Estimated by a model fitted to DFT

At the estimated r2SCAN+rVV10 level, the B27-TiB(101)/orthorhombic MoP2(111) interface shows a work of separation per unit area of 4.4 J/m².
At the estimated r2SCAN+rVV10 level, the rock-salt PaN(100)/cubic GaN(110) interface (remark: this method failed a lab check: work of separation) shows a work of separation per unit area of 2.2 J/m².
According to estimated r2SCAN+rVV10, the cubic RuS2(100)/hexagonal WS2(0001) interface has a work of separation per unit area of 0.4 J/m².
According to estimated r2SCAN+rVV10, Pm-3m ThRh3(110) on Pm-3m MgAu(110) has a work of separation per unit area of 3.2 J/m².
According to estimated r2SCAN+rVV10, the cubic Ti2C(100)/cubic InP(110) interface (remark: this method failed a lab check: work of separation) has a work of separation per unit area of 2.3 J/m².
According to estimated r2SCAN+rVV10, the α-CdP2(010)/monoclinic BiVO4(010) interface has a work of separation per unit area of 0.7 J/m².
According to estimated r2SCAN+rVV10, the orthorhombic NiSi(111)/orthorhombic Rb2PtS2(011) interface (remark: this method failed a lab check: work of separation) has a work of separation per unit area of 1 J/m².
At the estimated r2SCAN+rVV10 level, the orthorhombic Ti3B4(001)/pyrite-type PdSb2(110) interface shows a work of separation per unit area of 3 J/m².
At the estimated r2SCAN+rVV10 level, the NaCl-type TbTe(100)/tetragonal CoPt(001) interface shows a work of separation per unit area of 2.7 J/m².
According to estimated r2SCAN+rVV10, the face-centered cubic Ag(110)/L12 HfIr3(110) interface has a work of separation per unit area of 3.9 J/m².
According to estimated r2SCAN+rVV10, the hexagonal Pd2Ge(10-10)/tetragonal TiH2(101) interface has a work of separation per unit area of 2.2 J/m².
According to estimated r2SCAN+rVV10, Fm-3m TbTe(100) on Pnnm RuSb2(010) (remark: this method failed a lab check: work of separation) has a work of separation per unit area of 1.2 J/m².
According to estimated r2SCAN+rVV10, the rutile RuO2(110)/cubic LuNiSb(110) interface (remark: this method failed a lab check: work of separation) has a work of separation per unit area of 2.7 J/m².
According to estimated r2SCAN+rVV10, the rhombohedral LaCuO3(11-20)/cubic LiZn(110) interface has a work of separation per unit area of 3.6 J/m².
According to estimated r2SCAN+rVV10, the orthorhombic ScGe2(021)/cubic LaPt2(110) interface has a work of separation per unit area of 2.8 J/m².
At the estimated r2SCAN+rVV10 level, the hexagonal Si3N4(10-10)/rhombohedral Bi2GeTe4(0001) interface shows a work of separation per unit area of 0.7 J/m².